Rough figures, taken from calculations and perturbed at random.

Result for N migration by the vacancy mechanism in TiO2 (I41/amd, anatase, on O's site, paired with a vacancy of O, charge +1) (remark: The lowest form's or the saddle's largest moves, in the smaller cell and then in HSE06, add up to over 0.8 Å, so HSE06's value is less sure), approximate DFT (r2SCAN) level, migration energy barrier along the [0 1 0] direction: about 1.7 eV.
Applied to As migration by the vacancy mechanism in SiC (F-43m, 3C, on Si's site, paired with a vacancy of Si, charge 0, unpaired electrons: 1), approximate DFT (r2SCAN) gives the migration energy (Em) for three-dimensional transport as about 3.9 eV.
With approximate DFT (r2SCAN), the migration energy (Em) for three-dimensional transport for N_i diffusion in diamond-cubic Si (q = -1) is about 0.3 eV.
For vacancy-assisted diffusion of substitutional gallium on aluminum sites in zinc-blende AlAs (q = -3), the migration energy (Em) for three-dimensional transport expected from approximate hybrid DFT (HSE06) is 2.19 eV.
Our approximate DFT (r2SCAN) estimate of the migration energy barrier along the [0 0 1] direction for Mg_i diffusion in rutile TiO2 (q = +2) is about 0.32 eV.
When Cu_i diffusion in rhombohedral TaLiO3 (q = +2, unpaired electrons: 1) is treated with approximate DFT (r2SCAN), the E_mig within the (0 0 1) plane is 1.37 eV.
Using approximate DFT (r2SCAN), we find that the migration energy barrier along the [0 0 1] direction for C_i diffusion in hcp Ru is 1.1 eV.
In the approximate hybrid DFT (HSE06) description of La_i diffusion in α-quartz GeO2 (q = +3), the migration energy barrier along the [0 0 1] direction is about 0.3 eV.
The migration energy (Em) for three-dimensional transport for vacancy-assisted diffusion of substitutional nitrogen on selenium sites in zinc-blende ZnSe (q = +1), according to approximate DFT (r2SCAN), is about 2.5 eV.
The short answer is that the approximate hybrid DFT (HSE06) migration energy barrier along the [1 0 1] direction for Pt migration by the interstitial mechanism in ZrO2 (P21/c, monoclinic, charge +2) is 3.38 eV.
Modelling In migration by the vacancy mechanism in Ti (P63/mmc, hcp, on Ti's site, paired with a vacancy of Ti) with approximate DFT (r2SCAN), one finds that the E_mig within the (0 0 1) plane is about 0.84 eV.
We consider As migration by the interstitial mechanism in ZrO2 (P21/c, monoclinic, charge +5), for which the approximate DFT (r2SCAN) migration energy barrier along the [1 0 1] direction is about 3.04 eV.
For the migration energy (Em) for three-dimensional transport for vacancy-assisted diffusion of substitutional nitrogen on oxygen sites in tetragonal TiSrO3 (q = +1) (remark: The test that the top is a first-order saddle didn't settle), the approximate hybrid DFT (HSE06) value is 1.15 eV.
